# Neural-network predictions (not first-principles results)

Calculations on Cs2Mn(SeO4)2·6H2O [P21/c] with ML-r2SCAN+U yield a modulus of elasticity in shear of 7.9 GPa. Calculations on Nd2US5 [Pnma] with ML-r2SCAN yield a modulus of elasticity in shear of 41.2 GPa.